Neural-network predictions for materials that may not exist (not calculations):

With ML-r2SCAN, quasi-harmonic to first order, we obtain for Hf$_{5}$InSb$_{3}$ (P6$_{3}$/mcm) a mean linear thermal expansion coefficient at room temperature from r2SCAN of 10.0 ppm/°C. With ML-DFT (r2SCAN), we obtain for CaNiAl$_{3}$ (P-3m1) an average linear thermal expansion coefficient at room temperature of 12.5 ppm/°C. With ML-r2SCAN, quasi-harmonic to first order, we obtain for Mg3Be6Te11Se4 (R3m) a mean linear thermal expansion coefficient at room temperature from r2SCAN of 7.9 ppm/°C. Calculations on SiOS (P21/c) with ML-r2SCAN+rVV10, quasi-harmonic to first order yield a mean linear thermal expansion coefficient at room temperature from r2SCAN of 15.4 ppm/°C. With ML-r2SCAN, quasi-harmonic to first order, we obtain for Ba$_{3}$VFe$_{2}$Ru$_{3}$O$_{11}$ (P2$_{1}$) a mean linear thermal expansion coefficient at room temperature from r2SCAN of 8.6 ppm/°C. Calculations on CaCd$_{4}$S$_{5}$ (P3m1) with ML-r2SCAN+rVV10, quasi-harmonic to first order yield a mean linear thermal expansion coefficient at room temperature from r2SCAN of 3.0 ppm/°C. Calculations on La2PdZn (Amm2) with ML-r2SCAN, quasi-harmonic to first order yield a mean linear thermal expansion coefficient at room temperature from r2SCAN of 12.8 ppm/°C. Calculations on ZnIn$_{2}$GeN$_{4}$ (I-42m) with ML-r2SCAN, quasi-harmonic to first order yield a mean linear thermal expansion coefficient at room temperature from r2SCAN of 4.5 ppm/°C. With ML-r2SCAN, quasi-harmonic to first order, we obtain for Ba$_{2}$InV$_{3}$O$_{11}$ (C2) a mean linear thermal expansion coefficient at room temperature from r2SCAN of 9.0 ppm/°C. With ML-r2SCAN+rVV10, we obtain for CsAs (P-62m) an average linear thermal expansion coefficient at room temperature of 26.4 ppm/°C. Calculations on Ba$_{2}$Hf$_{7}$O$_{16}$ (R-3) with ML-DFT (r2SCAN) yield an average linear thermal expansion coefficient at room temperature of 7.0 ppm/°C. Calculations on Ni$_{3}$Ga (P2$_{1}$/c) with ML-r2SCAN, quasi-harmonic to first order yield a mean linear thermal expansion coefficient at room temperature from r2SCAN of 12.1 ppm/°C. With ML-DFT (r2SCAN), we obtain for LiNi2Ir (Cmmm) an average linear thermal expansion coefficient at room temperature of 11.8 ppm/°C. With ML-DFT (r2SCAN), we obtain for Fe3N2 (I4/mmm) an average linear thermal expansion coefficient at room temperature of 9.8 ppm/°C. Calculations on MoMg$_{3}$ (Pm-3m) with ML-DFT (r2SCAN) yield an average linear thermal expansion coefficient at room temperature of 12.9 ppm/°C. Calculations on MgP$_{2}$O$_{4}$ (Fd-3m) with ML-r2SCAN, quasi-harmonic to first order yield a mean linear thermal expansion coefficient at room temperature from r2SCAN of 7.1 ppm/°C. With ML-DFT (r2SCAN), we obtain for GeMo$_{2}$O$_{8}$ (C2/c) an average linear thermal expansion coefficient at room temperature of 9.6 ppm/°C. Calculations on ferric sulfide (Ia-3) with ML-r2SCAN+U yield an average linear thermal expansion coefficient at room temperature of 12.8 ppm/°C. Calculations on chalcopyrite MgSnP$_{2}$ with ML-r2SCAN+rVV10 yield an average linear thermal expansion coefficient at room temperature of 4.2 ppm/°C. With ML-r2SCAN, quasi-harmonic to first order, we obtain for Sc$_{6}$Re$_{4}$Ag$_{2}$MoC$_{5}$ (Pm-3m) a mean linear thermal expansion coefficient at room temperature from r2SCAN of 6.6 ppm/°C. With ML-r2SCAN, quasi-harmonic to first order, we obtain for Sc$_{2}$RbN (Pmmn) a mean linear thermal expansion coefficient at room temperature from r2SCAN of 15.6 ppm/°C. With ML-r2SCAN, quasi-harmonic to first order, we obtain for BaSr$_{2}$Y$_{6}$O$_{12}$ (P-6) a mean linear thermal expansion coefficient at room temperature from r2SCAN of 10.1 ppm/°C. With ML-r2SCAN, quasi-harmonic to first order, we obtain for Ti2Zn3In3 (Pmmm) a mean linear thermal expansion coefficient at room temperature from r2SCAN of 14.3 ppm/°C. Calculations on ScIn3N4 (Cm) with ML-DFT (r2SCAN) yield an average linear thermal expansion coefficient at room temperature of 3.5 ppm/°C.